ML estimates.

With ML-r²SCAN, we obtain for HfNi2Ga on 3C-SiC(001) an interface energy of 1.3 J/m².
With ML-r²SCAN, we obtain for MgIn on InAs(110) an interface energy of 0.2 J/m².
With ML-r²SCAN, we obtain for Zr2Pd on CdS(000-1) an interface energy of -1.1 J/m².
With ML-r²SCAN, we obtain for Tl on AlGaN2(0001) an interface energy of 1.6 J/m².
With ML-r²SCAN, we obtain for ScH2 on AlSb(001) an interface energy of 0.6 J/m².
With ML-r²SCAN, we obtain for Au3Zn on β-Ga2O3(100) an interface energy of 1.1 J/m².
With ML-r²SCAN, we obtain for Os on ZnO(0001) an interface energy of 3.1 J/m².
Calculations on PdSn on diamond(001) with ML-r²SCAN yield an interface energy of 4.7 J/m².
With ML-r²SCAN, we obtain for ScAs on Si(110), with Pt segregated at the interface an interface energy of 0.5 J/m².
With ML-r²SCAN, we obtain for CuTe on c-BN(001) an interface energy of 4.6 J/m².
Calculations on TaAl3 on diamond(110) with ML-r²SCAN yield an interface energy of 3.8 J/m².
With ML-r²SCAN, we obtain for Cr on 3C-SiC(110) an interface energy of 2.6 J/m².
With ML-r²SCAN, we obtain for V2C on c-BN(001) an interface energy of 4.0 J/m².
Calculations on Mg2La on In2AsP(001) with ML-r²SCAN yield an interface energy of -1.6 J/m².
Calculations on Fe3Si on ZnO(000-1) with ML-r²SCAN yield an interface energy of 1.1 J/m².
Calculations on Y2In on CdTe(110) with ML-r²SCAN yield an interface energy of -1.1 J/m².